Estimates, from a fitted model

# ML-estimated highest phonon frequency [meV]
Ce1.89Sm0.11O3: 59.9
Sm2SnO5 (space group Pbam): 85.3
Ba9Ge2Ni2P10: 47.1
CsBi5S8: 38.6
Ba2CaW0.97S0.03O6: 107
LaMnO6RuSr: 87.0
Pt3S16Ta4: 51.5
BiV0.94Nb0.06O4: 114
Nb2.4Re1.6N4.6O0.48: 91.6
DyBS3: 103
BiFeInO6Pb: 77.5
FeNaP: 46.8
YCo1.344H0.576: 76.0
Gd11O27Si3Y3: 109
Rb2Hf0.992Al0.008F6: 71.9
ZnH2CClO3: 407
aluminum monosulfide: 59.2
FeK2Mn3O8: 87.5
Cl8CoNa6: 31.8
FH4IO4: 351
Hf0.09Zr0.91SiO4 (space group I4_1/amd): 125
Mo5O22Sb2Zr2: 123
CeMnO3: 74.5
Mn0.92Li0.08Te: 27.6
Cd0.73Sr0.27CO3 (space group R-3c): 180
YFe0.25Co0.75O3: 84.3
Cr2CsF11K: 91.2
O4SZr: 143
Al3H12Tm: 248
Cl3CoCsI3Rh: 39.3
CaHKMoO5: 209
H2INO3: 345